A fitted model's guesses for real and hypothetical materials

With ML-DFT (r2SCAN), we obtain for a neutral nickel vacancy in NiCuSi4O10 in #130 (Ni-rich chemical potentials) a defect formation energy of 4.90 eV.
With ML-DFT (r2SCAN), we obtain for a neutral nitrogen vacancy in La6Pd2N in #14 (N-rich chemical potentials) a defect formation energy of 3.30 eV.